Machine-learning estimates, not calculations

Calculations on B on N's site next to interstitial vanadium (V, which isn't a vacancy) in h-BN [P63/mmc] with ML-predicted HSE06 yield a binding energy (positive if they attract) (B_N(-1) + vanadium_i(0) → B_N–vanadium_i(-1)) of 3.88 eV.
Calculations on interstitial boron diffusion in Y3Al5O12 [Ia-3d] (garnet, charge -1) with ML-predicted HSE06 yield a kinetic barrier to long-range diffusion of 1.39 eV.
With ML-predicted HSE06, we obtain for Sb on In's site next to a vacancy of O in bixbyite In2O3 (remark: shallow levels aren't counted) a ε(+4/+3) − E_V of 1.74 eV.
Calculations on a nearest-neighbor pair of interstitial Li and an Al atom occupying a Ge site in α-quartz GeO2 [P3121] with surrogate HSE06 (remark: shallow levels aren't counted) yield a charge transition level (+1/0) below the conduction band minimum of 4.78 eV.